Estimates for ideal, clean interfaces

Fm-3m HfN(100) on I4/m Zr5Te4(110) by estimated r²SCAN+rVV10 => interface separation energy 1.25 J/m2
KBr(110)/Fe(110) interface by estimated r²SCAN+rVV10 (remark: this method failed a lab check: a work of adhesion's change between two substrates) => work of interfacial separation per unit area 0.5 J/m2